Estimates for ideal, clean interfaces

[estimated r2SCAN+rVV10] TiSe₂(0001) (P-3m1)/ScB₂(10-11) (P6/mmm): work of separation = 1.17 J/m²
[estimated r2SCAN+rVV10] Sr(0001) (P6₃/mmc)/Ta(111) (Im-3m): work of separation = 2.05 J/m²
[estimated r2SCAN+rVV10] BaNbO₃(100) (Pm-3m)/TaN(11-20) (P-62m): work of separation = 2.26 J/m²
[estimated r2SCAN+rVV10] KF(100) (Fm-3m)/Cu₂ZnGeSe₄(001) (I-42m): work of separation = 0.33 J/m²